Y6Ti24Al2Zn3Co [P4/mmm, #123]; ML-DFT-r2SCAN (remark: without LO-TO splitting); highest zone-center phonon 316 cm⁻¹
Ag2Hf(VO4)2 [P-3, #147]; ML-DFT-r2SCAN (remark: without LO-TO splitting); highest zone-center phonon 946 cm⁻¹
Sr2SnHfO5 [P31m]; ML-r2SCAN+U (remark: without LO-TO splitting); highest zone-center phonon 715 cm⁻¹
Mg3V2Zn18 [Fd-3m]; ML-DFT-r2SCAN (remark: without LO-TO splitting); highest zone-center phonon 277 cm⁻¹
Ba2CaWN4 [Pmmn]; ML-r2SCANh (remark: without LO-TO splitting); highest zone-center phonon 936 cm⁻¹
YOsGeO5 [I-4m2, #119]; ML-r2SCAN+U (remark: without LO-TO splitting); highest zone-center phonon 811 cm⁻¹
CoSc2ZrO8 [Cmmm, #65]; ML-r2SCAN+U (remark: without LO-TO splitting); highest zone-center phonon 764 cm⁻¹
PbMn2Br6 [C2/m]; ML-r2SCAN+U+rVV10 (remark: without LO-TO splitting); highest zone-center phonon 201 cm⁻¹
τ-boride V2Co21B6; ML-DFT-r2SCAN (remark: without LO-TO splitting); highest zone-center phonon 582 cm⁻¹
MgIn2TiO6 [R3, #146]; ML-r2SCAN+U (remark: without LO-TO splitting); highest zone-center phonon 678 cm⁻¹
V3O6(AsO4) [P-4m2, #115]; ML-r2SCAN+rVV10 (remark: without LO-TO splitting); highest zone-center phonon 1059 cm⁻¹
Hf(P2S6)2 [I41/a]; ML-DFT-r2SCAN (remark: without LO-TO splitting); highest zone-center phonon 654 cm⁻¹
ScZrWO6 [P-6, #174]; ML-r2SCAN+U (remark: without LO-TO splitting); highest zone-center phonon 797 cm⁻¹
Ca8Cr3RhV4S24 [P-1, #2]; ML-r2SCAN+U (remark: without LO-TO splitting); highest zone-center phonon 435 cm⁻¹
KYHP3O10 [P-1, #2]; ML-DFT-r2SCAN (remark: without LO-TO splitting); highest zone-center phonon 2659 cm⁻¹
Y5Cu8Pt2 [P-3m1, #164]; ML-DFT-r2SCAN (remark: without LO-TO splitting); highest zone-center phonon 221 cm⁻¹
KNaFeSbO4 [Pnn2, #34]; ML-r2SCAN+U (remark: without LO-TO splitting); highest zone-center phonon 770 cm⁻¹
Pa3AgBi2SO13 [P-3m1]; ML-DFT-HSE06 (remark: without LO-TO splitting); highest zone-center phonon 889 cm⁻¹
SnSeS [Pmm2, #25]; ML-r2SCAN+rVV10 (remark: without LO-TO splitting); highest zone-center phonon 316 cm⁻¹
SnSiS3 [P21/c, #14]; ML-r2SCAN+rVV10 (remark: without LO-TO splitting); highest zone-center phonon 591 cm⁻¹
C4H6MoO5 [Pmn21, #31]; ML-r2SCAN+rVV10 (remark: without LO-TO splitting); highest zone-center phonon 3258 cm⁻¹
Ti4B2N [P-3m1, #164]; ML-DFT-r2SCAN (remark: without LO-TO splitting); highest zone-center phonon 724 cm⁻¹
Ba3VO4(PO4) [R3m]; ML-r2SCAN+U (remark: without LO-TO splitting); highest zone-center phonon 1031 cm⁻¹
Ba4Y4ZnNi3F28 [Cc, #9]; ML-r2SCAN+U (remark: without LO-TO splitting); highest zone-center phonon 537 cm⁻¹
CaCu13 [I4/mmm, #139]; ML-DFT-r2SCAN (remark: without LO-TO splitting); highest zone-center phonon 288 cm⁻¹
MgAl2GeN4 [P21, #4]; ML-DFT-r2SCAN (remark: without LO-TO splitting); highest zone-center phonon 780 cm⁻¹
Ba2SF2 [I4/mmm, #139]; ML-r2SCAN+rVV10 (remark: without LO-TO splitting); highest zone-center phonon 278 cm⁻¹
MgHg3Te4 [P-43m, #215]; ML-r2SCAN+rVV10 (remark: without LO-TO splitting); highest zone-center phonon 249 cm⁻¹
yttrium orthoarsenate [I41/amd, #141]; ML-DFT-HSE06 (remark: without LO-TO splitting); highest zone-center phonon 908 cm⁻¹
MnP2O4·2H2O [C2/c, #15]; ML-r2SCAN+rVV10 (remark: without LO-TO splitting); highest zone-center phonon 3149 cm⁻¹
InCuPdPt4S7 [P3m1, #156]; ML-DFT-r2SCAN (remark: without LO-TO splitting); highest zone-center phonon 402 cm⁻¹
MgPd3S4 [I4/mmm, #139]; ML-DFT-r2SCAN (remark: without LO-TO splitting); highest zone-center phonon 370 cm⁻¹